scandium titanium tin oxide (Sc$_{2}$TiSnO$_{6}$) (R-3) by ML-HSE06 => optical dielectric constant 4.91